Learned estimates of DFT results for real and hypothetical materials (not first-principles results)

ML-DFT (r2SCAN) run on cubic CaPdPtIn (F-43m, #216) finished: plasma energy = 6.69 eV
ML-DFT (r2SCAN) run on Sc12Ti4AlSnC17 (P-6m2) finished: plasma energy = 2.44 eV
ML-DFT (r2SCAN) run on orthorhombic SrPdZn₂ (Cmcm, #63) finished: plasma energy = 4.75 eV
ML-DFT (r2SCAN) run on tetragonal Sr₂RhCu₃Bi₄ (P-4m2, #115) finished: plasma energy = 4.00 eV
ML-DFT (r2SCAN) run on Ba16Ti3Ga2Ag (Pnnn) finished: plasma energy = 0.94 eV
ML-DFT (r2SCAN) run on tetragonal In₂BiPd₂Pt₄Au (I4/m, #87) finished: plasma energy = 4.77 eV
ML-DFT (r2SCAN) run on triclinic ScMn₂GaN₄ (P-1, #2) finished: plasma energy = 1.82 eV
ML-DFT (r2SCAN) run on orthorhombic Tm₅ThRu₆ (Cmmm, #65) finished: plasma energy = 5.79 eV